## largely disordered Ca<sub>3</sub>Ir on a-HfO<sub>2</sub>
ML-r2SCAN results
remark: a learned potential made the glass
unrelaxed work of separation: 3.2 J/m^2

## Pt (111)–1L MoSe<sub>2</sub> interface
ML-r²SCAN+rVV10 results
unrelaxed work of separation W<sub>sep</sub>: 1.1 J/m^2

## rhombohedral CaYRh (R-3m, rhombohedral)
ML-r²SCAN+rVV10 results
plasma frequency: 2.8 eV

## Sr2SnBiC4 (F-43m), (331) surface
ML-RPBE results
adsorption energy of atomic sulfur at the GGA-RPBE level: -1.3 eV

## trigonal Y<sub>7</sub>Ir<sub>16</sub>O<sub>45</sub>(AlO<sub>3</sub>) (P31m, trigonal)
ML-r2SCAN results
K<sub>0</sub>: 143 GPa

## 1L WS<sub>2</sub>/a-Ta<sub>0.7</sub>La<sub>0.3</sub>O<sub>2.2</sub> interface
ML-r²SCAN with hybrid band edges results
remark: a learned potential made the glass; this method failed a lab check
electron injection barrier: 1.5 eV

## orthorhombic ScSiAsP<sub>2</sub>(110) slab (Pna2<sub>1</sub>, orthorhombic)
ML-r2SCAN results
ionization potential (IP): 5.0 eV

## monolayer Bi2Se3 on TaC(100)
ML-r²SCAN+rVV10 with HSE06 band edges results
remark: this method failed a lab check
φ<sub>Bn</sub>: -0.9 eV

## amorphous La59Si41 oxide
an ML model of a learned potential results
mass per unit volume: 4.9 g/cm^3

## P-6m2 MoC(10-10) on Immm CsS(101)
ML-r²SCAN+rVV10 results
remark: this method failed a lab check
work of interfacial separation: 0.5 J/m^2

## a-Co<sub>0.9</sub>Ta<sub>0.1</sub>
ML-r2SCAN results
remark: a learned potential made the glass; the modulus is about 15% above a fully relaxed glass's
Young's modulus of elasticity: 166 GPa

## interface of β-In<sub>0.25</sub>Ga<sub>1.75</sub>O<sub>3</sub> with β-Al<sub>0.5</sub>In<sub>0.5</sub>GaO<sub>3</sub>, strained to β-Al<sub>0.5</sub>Ga<sub>1.5</sub>O<sub>3</sub> (001)
an ML model of a dielectric-dependent hybrid+SOC results
remark: this method failed a lab check
valence-band offset (first layer minus the second layer): -0.2 eV

## Ca impurity in Al at T = 400 K
ML-r2SCAN results
Gibbs energy of GB segregation: -1.1 eV

## Sr6V2O11 (P1)
ML-r2SCAN results
remark: without LO-TO splitting
highest phonon wavenumber at q = 0 (without LO–TO splitting): 836 cm-1

## cubic CCa<sub>7</sub>N<sub>8</sub> (Fm-3m, cubic), (C_Ca + Ca_C) defect complex, charge: 0
ML-r2SCAN results
E<sub>f</sub> (close antisite pair): 5.1 eV

## monoclinic YMg<sub>9</sub>ScSn (Cm, monoclinic)
ML-r2SCAN results
shear modulus: 25 GPa